Estimated by a model fitted to DFT

Hf(0001) on top of Li(110); estimated r2SCAN+rVV10; ideal work of separation (W_sep): 1.9 J/m2
Co2Al9(001) on top of ScNiSb(110); estimated r2SCAN+rVV10 (remark: this method failed a lab check: work of separation); ideal work of separation (W_sep): 2.3 J/m2
ZnSnP2(100) on top of cubic ZnS(100); estimated r2SCAN+rVV10; ideal work of separation (W_sep): 0.9 J/m2
LuMg(100) on top of Ba3V2O8(01-15); estimated r2SCAN+rVV10 (remark: this method failed a lab check: work of separation); ideal work of separation (W_sep): 1.7 J/m2
TaAs(101) on top of Sn(100); estimated r2SCAN+rVV10; ideal work of separation (W_sep): 1.8 J/m2
Ag2SO4(001) on top of MnPS3(001); estimated r2SCAN+rVV10; ideal work of separation (W_sep): 0.4 J/m2
Pnma NiSi(011) on Pm-3m HoTl(110); estimated r2SCAN+rVV10; ideal work of separation (W_sep): 2.8 J/m2
P63/mmc ZrNi3(10-11) on I4/mcm Ta2Ni(101); estimated r2SCAN+rVV10; ideal work of separation (W_sep): 5.4 J/m2
TaTe4(100) on top of Ta2Te3(20-1); estimated r2SCAN+rVV10; ideal work of separation (W_sep): 0.3 J/m2
TaIr3(100) on top of MgPd(100); estimated r2SCAN+rVV10; ideal work of separation (W_sep): 4.4 J/m2
Pt(110) on top of Ti3Se4(10-10); estimated r2SCAN+rVV10; ideal work of separation (W_sep): 2.8 J/m2
WC(10-10) on top of tetragonal MoO2(100); estimated r2SCAN+rVV10; ideal work of separation (W_sep): 1.5 J/m2
P63/mmc NiAs(10-10) on C2/m NbTe2(10-1); estimated r2SCAN+rVV10; ideal work of separation (W_sep): 0.6 J/m2
W(110) deposited on corundum-structured Ga2O3(11−20); estimated r2SCAN+rVV10 (remark: this method failed a lab check: a work of adhesion's change between two substrates); separation work: 2.6 J/m2
TaN(10-10) [P-6m2] on top of Cu(111); estimated r2SCAN+rVV10; ideal work of separation (W_sep): 1.9 J/m2
Ag(001) deposited on LaOBr(001); estimated r2SCAN+rVV10 (remark: this method failed a lab check: a work of adhesion's change between two substrates); separation work: 0.4 J/m2